Surrogate-model predictions

formula, theory, remark, result
cubic Mo3Ge (100)/rhombohedral ZnTiO3 (10-14) interface, estimated r2SCAN+rVV10, this method failed a lab check: work of separation, work of separation per unit area 1.7 J/m^2
I4/mmm K2HgO2(001) on R-3m NaRhO2(10-14), estimated r2SCAN+rVV10, -, work of separation per unit area 0.42 J/m^2
Pm-3m VTc(111) on R-3m KTbS2(0001), estimated r2SCAN+rVV10, this method failed a lab check: work of separation, work of separation per unit area 0.52 J/m^2
In (101)/Pt-terminated delafossite-structured PtCoO2 (0001), estimated r2SCAN+rVV10, "this method has passed no lab check, and failed one on pairs that react", interface separation energy 4.08 J/m^2
R-3m SrCN2(01-12) on Pnma SrTa2O6(100), estimated r2SCAN+rVV10, -, work of separation per unit area 1.06 J/m^2
Cmcm Hf3AlN(021) on Im-3m W(110), estimated r2SCAN+rVV10, -, work of separation per unit area 4.74 J/m^2
I4/mmm TiGa3(112) on R-3m GeSb2Te4(0001), estimated r2SCAN+rVV10, this method failed a lab check: work of separation, work of separation per unit area 0.78 J/m^2
P6/mmm YCu5(0001) on Fm-3m BaF2(111), estimated r2SCAN+rVV10, this method failed a lab check: work of separation, work of separation per unit area 0.81 J/m^2
rock-salt NaI (100)/cubic MgTe2 (100) interface, estimated r2SCAN+rVV10, -, work of separation per unit area 0.19 J/m^2
trigonal TiS2 (0001)/orthorhombic Pb3O4 (110) interface, estimated r2SCAN+rVV10, -, work of separation per unit area 0.33 J/m^2
Al (001)/Sn-terminated 211 MAX-structured Ti2SnC (0001), estimated r2SCAN+rVV10, "this method has passed no lab check, and failed one on pairs that react", interface separation energy 1.81 J/m^2
trigonal MgI2 (0001)/rhombohedral Sb2Te3 (0001) interface, estimated r2SCAN+rVV10, -, work of separation per unit area 0.23 J/m^2
fcc Co (111)/orthorhombic GeS (100) interface, estimated r2SCAN+rVV10, this method failed a lab check: work of separation, work of separation per unit area 1.55 J/m^2
orthorhombic YSi (001)/bcc Mo (110) interface, estimated r2SCAN+rVV10, -, work of separation per unit area 3.05 J/m^2
hexagonal Co (10-11)/zircon-type HfSiO4 (100) interface, estimated r2SCAN+rVV10, this method failed a lab check: work of separation, work of separation per unit area 0.95 J/m^2
cubic FeCo (110)/trigonal CaMg2Sb2 (0001) interface, estimated r2SCAN+rVV10, this method failed a lab check: work of separation, work of separation per unit area 1.78 J/m^2
Pm-3m Cu3Au(111) on I4/mmm Pa(101), estimated r2SCAN+rVV10, -, work of separation per unit area 3.43 J/m^2
CsCl-type PrCd (110)/TaN (10-10) (P-6m2) interface, estimated r2SCAN+rVV10, -, work of separation per unit area 2.22 J/m^2
cubic C (111)/orthorhombic Ca2Ge (100) interface, estimated r2SCAN+rVV10, -, work of separation per unit area 1.83 J/m^2
hexagonal YCuO2 (11-20)/orthorhombic SiSe2 (010) interface, estimated r2SCAN+rVV10, -, work of separation per unit area 0.42 J/m^2
orthorhombic CuTe (001)/rhombohedral RbSmS2 (10-14) interface, estimated r2SCAN+rVV10, this method failed a lab check: work of separation, work of separation per unit area 0.29 J/m^2
cubic CaS (100)/rhombohedral KDyS2 (0001) interface, estimated r2SCAN+rVV10, -, work of separation per unit area 0.22 J/m^2
spinel ZnRh2O4 (110)/rhombohedral AlF3 (11-20) interface, estimated r2SCAN+rVV10, -, work of separation per unit area 0.79 J/m^2
rock-salt KI (110)/tetragonal InGaAs2 (100) [zincblende (110)] interface, estimated r2SCAN+rVV10, -, work of separation per unit area 0.31 J/m^2
L12 HfIr3 (111)/hexagonal Co (10-10) interface, estimated r2SCAN+rVV10, -, work of separation per unit area 4.61 J/m^2
orthorhombic Pd2B (110)/orthorhombic PtGe2 (010) interface, estimated r2SCAN+rVV10, -, work of separation per unit area 2.02 J/m^2
orthorhombic Ru5Si3 (010)/rhombohedral NaNO3 (10-14) interface, estimated r2SCAN+rVV10, this method failed a lab check: work of separation, work of separation per unit area 0.74 J/m^2
K (110)/scheelite-structured PbWO4 (001), estimated r2SCAN+rVV10, this method failed a lab check: a work of adhesion's change between two substrates, interface separation energy 0.85 J/m^2
tetragonal FePt (001)/cubic ScF3 (100) interface, estimated r2SCAN+rVV10, this method failed a lab check: work of separation, work of separation per unit area 0.56 J/m^2
C15 ScNi2 (110)/orthorhombic CaB2O4 (001) interface, estimated r2SCAN+rVV10, this method failed a lab check: work of separation, work of separation per unit area 1.03 J/m^2
cubic ZnS (110)/monoclinic Ga4GeO8 (20-1) interface, estimated r2SCAN+rVV10, -, work of separation per unit area 0.31 J/m^2
Mo(110) on Al2SiO5(001) (andalusite structure), estimated r2SCAN+rVV10, this method failed a lab check: a work of adhesion's change between two substrates, interface separation energy 1.47 J/m^2